Ge5C18As in P-6m2 was studied in ML-r2SCAN meta-GGA, where its cohesive energy E_c equals 6.47 eV/atom.